Neural-network predictions for real and hypothetical materials (not simulated directly).

When the Nb (110)–monolayer WS2 interface is calculated with ML-r²SCAN+rVV10, the rigid work of separation is 1.78 J m-2.
When monoclinic C13H8ClCuN5O (space group P21/m) is calculated with ML-r²SCAN+rVV10, the hole effective mass is 8.1 m_0.
When a S-on-Pb antisite defect (S_{Pb}) in rhombohedral Pb8S7Se (space group R3m) (at the chemical potential limit most favorable to the defect) is calculated with ML-r²SCAN+rVV10 with HSE06 band edges (remark: further charges may be stable), the formation energy for EF in the middle of the band gap is 1.24 eV.
When ZnAgScF6 (space group P-31c) is calculated with ML-r2SCAN, the elastic shear modulus is 14.4 GPa.
When the (021) surface of K3Na2SnP3 (space group Cmce) (from the bulk band edges) is calculated with ML-HSE06, the ionization energy is 2.89 eV.
When Na6ZnSi2 (space group P-3m1) is calculated with ML-r²SCAN, from the Fermi surface, the mean plasma energy ħω_p is 1.57 eV.
We ran ML-r²SCAN+rVV10 on P63/mmc Mo2GaC(10-10) on F-43m AlAs(100) (remark: this method failed a lab check) and found that its work of interfacial separation is 1.47 J m-2.
When the (110) surface of Sr2HgN2 (space group I4/mmm) is calculated with ML-r2SCAN, the ionization energy is 3.43 eV.
When the (10-13) face of trigonal CsTh2Te2S (space group P-3m1) is calculated with ML-r2SCAN, the surface energy per unit area is 0.45 J m-2.
We ran ML-HSE06+SOC on Al0.875Ga0.125As/GaAs0.5625P0.4375 on GaAs(001) (remark: this method failed a lab check) and found that its band offset VBM(first layer) − VBM(second layer) is -0.38 eV.
When the In0.3125Ga0.6875As0.3125Sb0.6875/In0.25Al0.75As0.5Sb0.5 interface, pseudomorphic on InAs(110) is calculated with ML-HSE06+SOC (remark: this method failed a lab check), the band offset VBM(first layer) − VBM(second layer) is 0.45 eV.
When interstitial Dy in Dy2Se3 (space group R-3m) is calculated with ML-DD-RSH-CAM (remark: further charges may be stable; 4f levels left out), the transition level ε(0/+) measured from the VBM is 2.71 eV.
When a-SiO2/a-HfO2 (oxide layer: 75% P + 25% Nd) is calculated with ML-r2SCAN (remark: a learned potential made the glass; this method failed a lab check; the HfO2 is largely crystalline), the Vth change is -0.495 V.
When AlN (000-1) with an Er5Si3 overlayer is calculated with ML-r²SCAN with HSE06 band edges (remark: this method failed a lab check; 4f levels left out), the Schottky barrier Φn is 2.43 eV.
We ran ML-r2SCAN on rhombohedral Sr3Pt8As (space group R3m) and found that its predicted electronic band gap is 0.00 eV.
We ran ML-r2SCAN on tetragonal Hf4AgLa (space group P4/mmm) and found that its enthalpy of formation is -0.02 eV per atom.